Machine-learning estimates for real and hypothetical materials (not simulated directly).

When the (001) surface of Na4BeBi2 (P21/m) is calculated with ML-r2SCAN+rVV10, the ionization energy is 2.9 eV.
We ran ML-r2SCAN+rVV10 on a (211) slab of Ir2Ga3Y3O12 (Ia-3d) and found that its ionization energy is 4.6 eV.
We ran ML-r2SCAN+rVV10 on a (100) slab of SnGa2Te4 (I-4) and found that its ionization energy is 5.0 eV.
When the (111) surface of Rb2Se (Fm-3m) is calculated with ML-r2SCAN+rVV10, the ionization energy is 3.2 eV.
When a (102) slab of WLi2O4 (I-42d) is calculated with ML-DFT-r2SCAN, the ionization energy is 7.4 eV.
When the (210) surface of HgZnTe2 (Pna21) is calculated with ML-r2SCAN+rVV10, the ionization energy is 5.3 eV.
We ran ML-r2SCAN+rVV10 on the (112) surface of Rb2SnTeSe4 (I4/mcm) and found that its ionization energy is 4.5 eV.
When a (211) slab of Hg2PbS2I2 (P4/mbm) is calculated with ML-r2SCAN+rVV10, the ionization energy is 6.1 eV.